Properties predicted by machine learning for possibly hypothetical materials

With ML-r2SCAN meta-GGA, we obtain for Pt5Zn2Al (I4/mmm) a 700–1350 nm absorption cross section per volume of a sphere in water in the small-particle limit of 4.2 μm²/μm³.